Estimated by a model fitted to DFT

* crystalline InGaZnO4, with Ga and Zn ordered in rows, 1NN complex of one B atom in place of a host In atom with the Nb-on-In substitution: ML-estimated HSE06 complex binding energy with E_F at mid-gap 0.38 eV
* o-HfO2 in Pca21, nearest-neighbor pair of a Ni_i interstitial and a K atom at an interstitial site: ML-HSE06 (remark: shallow levels aren't counted) +1/-1 level below the conduction band minimum 0.98 eV
* monoclinic ZrO2, Na on Zr's site next to a vacancy of Zr: ML-HSE06 defect-pair binding energy for Na_Zr(-1) + v_Zr(0) → Na_Zr–v_Zr(-1) 1.26 eV
* wurtzite GaN, interstitial H atom as a nearest neighbour of Mo on the Ga sublattice: ML-estimated HSE06 pair binding energy (Mo_Ga(0) + H_i(+1) → Mo_Ga–H_i(+1)) 0.77 eV
* zinc-blende GaAs in F-43m, complex of Cl in place of one As atom and a Te_As substitution: ML-estimated HSE06 (remark: shallow levels aren't counted) transition level above valence band (+3/+1) 0.62 eV
* low quartz (SiO2), Si-site Ga next to a vanadium interstitial: estimated HSE (remark: shallow levels aren't counted) transition level below conduction band (+2/+1) 7.66 eV
* HfZrO4 in Pc, vacancy on the Hf sublattice immediately neighbouring one W atom in place of a host Zr atom, an ordered alloy: surrogate HSE06 (remark: shallow levels aren't counted) -4/-5 thermodynamic level (from VBM) 5.32 eV
* wurtzite AlN in P63mc, complex of Fe occupying one Al site and substitutional Fe on the Al site at nearest-neighbour separation: ML-predicted HSE06 fixed-charge binding energy (q = -2) -0.31 eV
* beta-Si3N4, Ta substituting for Si immediately neighbouring a single Ca atom replacing Si: estimated HSE06 (remark: shallow levels aren't counted) transition level above valence band (0/-1) 1.34 eV
* 4H-SiC, complex of an interstitial Mn atom and Sn on the Si sublattice at nearest-neighbour separation: ML-predicted HSE06 pair binding energy (Sn_Si(0) + Mn_i(-1) → Sn_Si–Mn_i(-1)) 0.09 eV
* B4 ZnO, nearest-neighbour pair of the Te_O substitutional defect and the Zn interstitial: ML-HSE06 complex binding energy for total charge +2 0.39 eV
* rutile SnO2, Ge_Sn with a neighbouring V_Sn in charge state -4: surrogate r2SCAN migration barrier 2.41 eV